Machine-learning estimates, not calculations

Calculations on interstitial nickel beside antimony on the silicon site in SiGe, ordered as zinc blende (the real alloy is random) with ML-estimated HSE06 yield a fixed-charge binding energy for Sb_Si(+1) + Ni_i(0) → Sb_Si–Ni_i(+1) of 0 eV. Calculations on Zn substituting for Al adjacent to vanadium at an interstitial site in wurtzite AlN [P63mc, No. 186] with ML-predicted HSE06 hybrid DFT yield a binding energy (positive if they attract) (Zn_Al(-1) + vanadium_i(+3) → Zn_Al–vanadium_i(+2)) of 2.27 eV. With ML-predicted HSE06, we obtain for tin substituting for aluminum beside substitutional lanthanum on the aluminum sublattice in α-Al2O3 a binding energy (positive if they attract) (Fermi level at the conduction band's bottom) of 0.39 eV. Calculations on a nearest-neighbor pair of scandium on the gallium site and hafnium in place of one gallium atom in cubic GaAs with estimated HSE06 yield an association energy for Hf_Ga(+1) + Sc_Ga(0) → Hf_Ga–Sc_Ga(+1) of 0.04 eV. With ML-HSE06, we obtain for the N_P-Sc_In complex in zinc-blende InP [F-43m] a fixed-charge binding energy (q = 0) of 0.2 eV. Calculations on the nearest-neighbour pair of substitutional Nb on the Ga site and one Ti atom in place of a host Ga atom in wurtzite GaN with estimated HSE06 yield a binding energy associated with Nb_Ga(0) + Ti_Ga(0) → Nb_Ga–Ti_Ga(0) of 0.4 eV. Calculations on Be occupying one Ca site with interstitial N as its nearest neighbour in CaF2 [Fm-3m] with ML-predicted HSE06 yield a binding energy associated with Be_Ca(+1) + N_i(+2) → Be_Ca–N_i(+3) of 1.52 eV. With estimated HSE06, we obtain for a single F interstitial adjacent to Mg occupying one Si site in silicon a pair binding energy for a Fermi level at mid-gap of 1.71 eV. With ML-HSE06, we obtain for Be on Al's site next to interstitial Li in zinc-blende AlAs [F-43m] a neutral complex dissociation energy of 2.62 eV. With surrogate HSE06, we obtain for I on O's site next to interstitial F in ferroelectric orthorhombic HfO2 a binding energy with the Fermi level at the conduction band's bottom of 0.63 eV. Calculations on the C_Ga-Ti_Ga pair in zinc-blende GaP with ML-estimated HSE06 yield a binding energy for C_Ga(-1) + Ti_Ga(0) → C_Ga–Ti_Ga(-1) of 0.43 eV. With ML-HSE06, we obtain for a nearest-neighbor pair of a copper interstitial and an antimony atom occupying an yttrium site in bixbyite Y2O3 a binding energy (attraction positive) for Sb_Y(-2) + Cu_i(0) → Sb_Y–Cu_i(-2) of 1.21 eV.